Estimates for ideal, clean interfaces

Task: estimate the surrogate r2SCAN+rVV10 result for a LaNi₂(110)/ZnTiO₃(101̄4) stack (remark: this method failed a lab check: work of separation).
Answer: work of separation 2.1 J/m²

Task: estimate the surrogate r2SCAN+rVV10 result for a CoSn(202̄1)/FePd(001) stack.
Answer: work of separation 3.6 J/m²

Task: estimate the surrogate r2SCAN+rVV10 result for a CuAl(101̄)/TlAgTe(101) stack (remark: this method failed a lab check: work of separation).
Answer: work of separation 1.2 J/m²

Q: What does surrogate r2SCAN+rVV10 give for a NbAs(001)/SrCl₂(111) stack (remark: this method failed a lab check: work of separation)?
A: The work of separation is 0.7 J/m².